Surrogate-model predictions

R-3m MoB2 (10-11) with a P21/m MoTe2 (001) overlayer by surrogate r2SCAN+rVV10 -> work of separation W_sep 1.53 J/m2
Pca21 ZrO2 (100) with a Pnma SrCO3 (101) overlayer by surrogate r2SCAN+rVV10 -> work of separation W_sep 1.07 J/m2
P42/mnm MoO2 (101) with a P63/mmc Tm (10-10) overlayer by surrogate r2SCAN+rVV10 -> work of separation W_sep 4.39 J/m2
R-3 La4Ti3O12 (0001) with a R-3m Ba3V2O8 (0001) overlayer by surrogate r2SCAN+rVV10 -> work of separation W_sep 1.5 J/m2
Cr (110)/ZnTiO3 (10−14) (ilmenite type) stack by surrogate r2SCAN+rVV10 (remark: this method failed a lab check: a work of adhesion's change between two substrates) -> work of separation W_sep 2.25 J/m2
Sr (111)/B-terminated MgB2 (10−14) (aluminium diboride type) stack by surrogate r2SCAN+rVV10 (remark: this method has passed no lab check, and failed one on pairs that react) -> work of separation W_sep 1.75 J/m2
Fm-3m Rh2P(111) on P63/mmc Co(10-11) by surrogate r2SCAN+rVV10 -> work of separation W_sep 2.93 J/m2
C2/c CaGa4O7 (100) with a R-3 ScCl3 (0001) overlayer by surrogate r2SCAN+rVV10 -> work of separation W_sep 0.22 J/m2
Pm-3m YZn (111) with a Fd-3m ScNi2 (111) overlayer by surrogate r2SCAN+rVV10 -> work of separation W_sep 3.66 J/m2
P212121 GeF2 (101) with a P63/mmc Ti (0001) overlayer by surrogate r2SCAN+rVV10 (remark: this method failed a lab check: work of separation) -> work of separation W_sep 3.43 J/m2
Fd-3m ZrW2 (100) with a P4/nmm Ta2Se (001) overlayer by surrogate r2SCAN+rVV10 -> work of separation W_sep 1.9 J/m2
Cmcm TaB (001) with a P4/mbm Mo3B2 (100) overlayer by surrogate r2SCAN+rVV10 -> work of separation W_sep 4.98 J/m2
Pca21 ZrO2 (100) with a Pm-3m MgAu (100) overlayer by surrogate r2SCAN+rVV10 (remark: this method failed a lab check: work of separation) -> work of separation W_sep 1.48 J/m2
I-42d ZnSnP2 (101) with an I-42d CuInS2 (101) overlayer by surrogate r2SCAN+rVV10 -> work of separation W_sep 1.21 J/m2
R-3 CaMgC2O6 (10-14) with a Fm-3m Co2MnSi (211) overlayer by surrogate r2SCAN+rVV10 (remark: this method failed a lab check: work of separation) -> work of separation W_sep 0.79 J/m2
Fm-3m TiN(100) on P-3m1 Ge2As2Te5(0001) by surrogate r2SCAN+rVV10 (remark: this method failed a lab check: work of separation) -> work of separation W_sep 0.71 J/m2
Fm-3m RaF2(111) on F-43m ZnTe(111)A by surrogate r2SCAN+rVV10 -> work of separation W_sep 0.79 J/m2
I4/mmm RbAgO(110) on I-42d CaGeN2(110) by surrogate r2SCAN+rVV10 -> work of separation W_sep 0.71 J/m2
I41md TaP (001) with a Cmcm ZrSi2 (021) overlayer by surrogate r2SCAN+rVV10 -> work of separation W_sep 3.93 J/m2
Co (0001)/SiC (11−20) (4H structure) stack by surrogate r2SCAN+rVV10 (remark: this method failed its lab check) -> work of separation W_sep 3.48 J/m2
Im-3m Nb (111) with a P6/mmm YGa2 (10-11) overlayer by surrogate r2SCAN+rVV10 -> work of separation W_sep 3.06 J/m2
P6/mmm FeSn (0001) with an I4/mcm TiSb2 (112) overlayer by surrogate r2SCAN+rVV10 -> work of separation W_sep 2.52 J/m2
Sr (111)/YSi (111) (CrB type) stack by surrogate r2SCAN+rVV10 (remark: this method has passed no lab check, and failed one on pairs that react) -> work of separation W_sep 1.16 J/m2
P-3m1 MgI2 (0001) with a P42/mnm CoF2 (101) overlayer by surrogate r2SCAN+rVV10 -> work of separation W_sep 0.26 J/m2